Estimated by a model fitted to DFT

According to estimated r²SCAN+rVV10, Im-3m Mo(110) on Pm-3m SrMg(100) has a work of separation of 2.3 J/m².

According to estimated r²SCAN+rVV10, ThTe(111) (Pm-3m)/Al(111) (Fm-3m) has a work of separation of 2.1 J/m².

According to estimated r²SCAN+rVV10, Li3P(10-10) (P6_3/mmc)/Li2CeP2(10-11) (P-3m1) has a work of separation of 0.9 J/m².

According to estimated r²SCAN+rVV10, Zr(0001) (P6_3/mmc)/ZnGeAs2(101) (I-42d) (remark: this method failed a lab check: work of separation) has a work of separation of 2.5 J/m².

According to estimated r²SCAN+rVV10, P63/mmc Ru(10-11) on R-3m Bi(01-12) has a work of separation of 2.9 J/m².

According to estimated r²SCAN+rVV10, CuZn(110) on a HfO2(−111) (baddeleyite structure) substrate (remark: this method failed a lab check: a work of adhesion's change between two substrates) has a work of separation of 0.9 J/m².

According to estimated r²SCAN+rVV10, Ag2ZnSiS4(010) (Pc)/Bi2O2Te(101) (I4/mmm) has a work of separation of 0.6 J/m².

At the estimated r²SCAN+rVV10 level, Ta2C(01-11) (P-3m1)/Ti6Ge5(010) (Ibam) shows a work of separation of 3.1 J/m².

At the estimated r²SCAN+rVV10 level, NiAl(110) on Ca-ended CaZrO3(010) (orthorhombic perovskite structure) (remark: this method failed a lab check: a work of adhesion's change between two substrates) shows a work of separation of 1.2 J/m².

According to estimated r²SCAN+rVV10, Al(110) (Fm-3m)/ZnSiAs2(110) (I-42d) (remark: this method failed a lab check: work of separation) has a work of separation of 1.2 J/m².

At the estimated r²SCAN+rVV10 level, Ti3Al(0001) (P6_3/mmc)/TaSi2(0001) (P6_422) shows a work of separation of 5 J/m².

At the estimated r²SCAN+rVV10 level, FeNi3(110) (Pm-3m)/Tc(10-11) (P6_3/mmc) shows a work of separation of 5.4 J/m².

According to estimated r²SCAN+rVV10, P43212 ZnP2(001) on Fm-3m Ar(100) has a work of separation of 0.1 J/m².

At the estimated r²SCAN+rVV10 level, P63/mmc Ti2AlN(0001) on Im-3 IrSb3(110) (remark: this method failed a lab check: work of separation) shows a work of separation of 3.4 J/m².

According to estimated r²SCAN+rVV10, RuB2(110) (Pmmn)/NaInSe2(10-14) (R-3m) (remark: this method failed a lab check: work of separation) has a work of separation of 1.1 J/m².

At the estimated r²SCAN+rVV10 level, MoO3(100) (Pnma)/AlNbO4(20-1) (C2/m) shows a work of separation of 0.3 J/m².

At the estimated r²SCAN+rVV10 level, Pm-3m ScRh3(100) on Cmcm CaAg(001) shows a work of separation of 3.1 J/m².

At the estimated r²SCAN+rVV10 level, V3Ge(111) (Pm-3n)/InGaO3(0001) (P6_3/mmc) (remark: this method failed a lab check: work of separation) shows a work of separation of 2.8 J/m².

According to estimated r²SCAN+rVV10, Ag(111) (Fm-3m)/CsICl2(01-12) (R-3m) (remark: this method failed a lab check: work of separation) has a work of separation of 0.4 J/m².

According to estimated r²SCAN+rVV10, ThSiO4(110) (I4_1/amd)/MgSiN2(100) (Pna2_1) has a work of separation of 1.4 J/m².

According to estimated r²SCAN+rVV10, Ag(110) (Fm-3m)/BaPd(010) (Cmcm) has a work of separation of 1.3 J/m².

At the estimated r²SCAN+rVV10 level, CdO(100) (Fm-3m)/Ca3BiN(100) (Pm-3m) shows a work of separation of 1.4 J/m².

At the estimated r²SCAN+rVV10 level, Pnma MoGe2(001) on Pnnm InS(010) (remark: this method failed a lab check: work of separation) shows a work of separation of 1.8 J/m².

According to estimated r²SCAN+rVV10, Ir2Si(010) (Pnma)/Hf5Ge3(10-10) (P6_3/mcm) has a work of separation of 5.4 J/m².